Surrogate-model predictions (not first-principles results).

ML-DFT (r2SCAN) gives orthorhombic Al₁₅In₅Ga₄Os₂₄ (space group Cmmm, #65) a bandwidth of hyperbolic dispersion of 0.00 eV.
ML-DFT (r2SCAN) gives Ca3MgPt3 (space group Cmcm) a bandwidth of hyperbolic dispersion of 0.00 eV.
ML-DFT (r2SCAN) gives monoclinic In₂RuCu₆ (space group C2/m, #12) a bandwidth of hyperbolic dispersion of 0.00 eV.
ML-DFT (r2SCAN) gives tetragonal TiNbRu₂ (space group P4mm, #99) a bandwidth of hyperbolic dispersion of 0.00 eV.
ML-DFT (r2SCAN) predicts that triclinic Mg₆Zn₆Ni₅Sn₅ (space group P1, #1) has a bandwidth of hyperbolic dispersion of 0.00 eV.
ML-DFT (r2SCAN) gives Lu4ZnGaAg2 (space group R-3m) a bandwidth of hyperbolic dispersion of 0.00 eV.
ML-DFT (r2SCAN) predicts that trigonal CaLaPd₂As₂ (space group P-3m1, #164) has a bandwidth of hyperbolic dispersion of 0.39 eV.
ML-DFT (r2SCAN) predicts that triclinic Rh₅Ge (space group P-1, #2) has a bandwidth of hyperbolic dispersion of 0.00 eV.
ML-DFT (r2SCAN) gives monoclinic Mn₄Cu₇NiPt₄ (space group P2, #3) a bandwidth of hyperbolic dispersion of 0.00 eV.
ML-DFT (r2SCAN) predicts that rhombohedral Y₂TeSc₁₆ (space group R3m, #160) has a bandwidth of hyperbolic dispersion of 0.00 eV.
ML-DFT (r2SCAN) gives rhombohedral O₈Ge₃NSe₄ (space group R-3m, #166) a bandwidth of hyperbolic dispersion of 0.72 eV.
ML-DFT (r2SCAN) predicts that trigonal Y₂IrIn₆ (space group P-3m1, #164) has a bandwidth of hyperbolic dispersion of 0.00 eV.
ML-DFT (r2SCAN) predicts that La4Al9Sn8Ge3Au2 (space group R-3m) has a bandwidth of hyperbolic dispersion of 0.03 eV.
ML-DFT (r2SCAN) predicts that orthorhombic Ca₃PtAg (space group Cmmm, #65) has a bandwidth of hyperbolic dispersion of 0.00 eV.
ML-DFT (r2SCAN) gives tetragonal TiNi₄Ga₃ (space group P4/mmm, #123) a bandwidth of hyperbolic dispersion of 0.00 eV.
ML-DFT (r2SCAN) gives rhombohedral Sb₃Na₂C₂ (space group R-3m, #166) a bandwidth of hyperbolic dispersion of 0.90 eV.
ML-DFT (r2SCAN) predicts that orthorhombic Au₃GaAl₄ (space group Pmn2₁, #31) has a bandwidth of hyperbolic dispersion of 0.00 eV.
ML-DFT (r2SCAN) predicts that Sr8PdAu2N (space group Cmmm) has a bandwidth of hyperbolic dispersion of 0.00 eV.
ML-DFT (r2SCAN) gives orthorhombic Pr₃Zn₁₀Ga₂Au₇ (space group C222, #21) a bandwidth of hyperbolic dispersion of 0.00 eV.
ML-DFT (r2SCAN) predicts that monoclinic La₃Cu₂Sn₄ (space group C2/m, #12) has a bandwidth of hyperbolic dispersion of 0.00 eV.
ML-DFT (r2SCAN) gives monoclinic Ba₅In₆Sn₂Rh₄Au₂ (space group P2₁/m, #11) a bandwidth of hyperbolic dispersion of 0.00 eV.
ML-DFT (r2SCAN) gives hexagonal Sr₅Ga₂Sc₃Sn (space group P-6m2, #187) a bandwidth of hyperbolic dispersion of 0.00 eV.
ML-DFT (r2SCAN) predicts that Ba2W2Se5 (space group C2/m) has a bandwidth of hyperbolic dispersion of 0.15 eV.
ML-DFT (r2SCAN) predicts that CoAs2Cu (space group Pmmm) has a bandwidth of hyperbolic dispersion of 0.00 eV.